1. MnYHg4 in Cmmm, (021) surface: ML-r²SCAN surface energy γ 0.75 J/m^2